# Machine-learning estimates for possibly hypothetical materials (not calculations)

ML-r2SCAN gives Y2PSe (10-17) (space group R-3m, #166) a surface formation energy of 0.99 J m⁻².
ML-r2SCAN, quasi-harmonic to first order predicts that La6Mg2Ag (space group C2/m, #12) has an α_V/3 at room temperature (r2SCAN) of 13.6 ppm/K.
ML-r2SCAN predicts that Cu2Ag2Zn3 (space group C2/m) has a plasma energy of 8.26 eV.
ML-r2SCAN+rVV10 with HSE06 band edges predicts that a Pd (111) contact to 1L MoTe2 (remark: this method failed a lab check) has an n-type SBH of 0.87 eV.